Rough figures, taken from calculations and perturbed at random

BN (#194), migration of the Si interstitial, hexagonal, neutral charge state, unpaired electrons: 2
functional: approximate DFT (r2SCAN)
ΔE_m for migration in the (0 0 1) plane: 0.41 eV

YOF (#166), vacancy-mediated In diffusion on the Y sublattice, rhombohedral, 3- charge state
functional: approximate DFT (r2SCAN)
ΔE_m for migration in the (0 0 1) plane: 3.33 eV